Estimates from a network trained on simulations

ML-r²SCAN+rVV10 gives Re(0001) on LiF(110) (rock salt structure) (remark: this method failed a lab check) a Young–Dupré contact angle of 144 degrees.
ML-r²SCAN+rVV10 gives V(110) on top of NaTaO3(010) (orthorhombic perovskite type) (remark: this method failed a lab check) a Young–Dupré contact angle of 125 degrees.
ML-r²SCAN+rVV10 gives Cu(001) on Mo2C(110) (ζ-Fe2N structure) (remark: this method failed a lab check) a Young–Dupré contact angle of 43 degrees.
ML-r²SCAN+rVV10 predicts that Mo(110) on top of PdCoO2(01−12) (delafossite type) (remark: this method failed a lab check) has a Young–Dupré contact angle of 88 degrees.
ML-r²SCAN+rVV10 predicts that CuAu(101) on top of SiO2(111) (α-cristobalite structure) (remark: this method failed a lab check) has a Young–Dupré contact angle of 124 degrees.
ML-r²SCAN+rVV10 gives Cu(001) on top of K-terminated KMgF3(001) (cubic perovskite type) (remark: this method failed a lab check) a Young–Dupré contact angle of 149 degrees.
ML-r²SCAN+rVV10 predicts that Pd(111) on HfC(110) (rock salt structure) (remark: this method failed a lab check) has a Young–Dupré contact angle of 1 degrees.
ML-r²SCAN+rVV10 predicts that Pb(111) on CdF2(110) (fluorite structure) (remark: this method failed a lab check) has a Young–Dupré contact angle of 56 degrees.